Task: estimate the ML-DFT (r2SCAN) result for YAsP (space group Cc).
Answer: predicted direct band gap deformation potential ∂Eg,dir/∂ln V 1.09 eV